However they are worded, all statements below give machine-learned estimates of the named method's results, not calculations or measurements. Some random noise has been added.

What does ML-DFT (r2SCAN) give for the segregation energy (dopant energy at the best interface site minus that inside the semiconductor) of the Te-on-Si substitution located at the SiGe(100)/LaTe boundary (remark: an idealized interface)? -2.2 eV.
For Mo(110) bonded to TaN(001) (rock salt type) with a sheet density of 1.4e15 B atoms per cm² in between (remark: this method has passed no lab check, and failed one on pairs that react), we find the ML-r2SCAN+rVV10 relaxed interfacial work of separation to be about 2.8 J/m^2.
In this work, the binding energy (positive if they attract) (between neutral defects) for a nearest-neighbor Au_Ge–Bi_Ge pair in α-Ge at the ML-hybrid DFT (HSE06) level is 1.2 eV.
Within ML-DFT (r2SCAN), the interfacial work of separation for anti-CdI2-structured Ta<sub>2</sub>C(0001) covered first with 8.6 atoms/nm² of C and then with Ir(111) (remark: not checked against measurements) comes to 4.92 J/m^2.
Note on substitutional antimony on the oxygen site neighboring an interstitial aluminum atom (Sb_O–Al_i) in tetragonal hafnium silicate (I41/amd, tetragonal): E_bind (neutral pair from neutral constituents, positive means attraction) with ML-hybrid DFT (HSE06) is 4.0 eV.
The ML-hybrid DFT (HSE06) value of the complex binding energy (positive = bound) for neutral pair from neutral constituents for the complex formed by a H-for-S substitution and an interstitial Mn atom in 2H-tungsten disulphide is 1.2 eV.
At the ML-DFT (r2SCAN) level, the relaxed adhesion energy (work per area to split the interface, minimized over which surface keeps the impurity) for the K(110)/rock salt-structured TiC(110) stack with 9.3 atoms of O per square nanometre between the layers (remark: not checked against measurements) is 1.7 J/m^2.
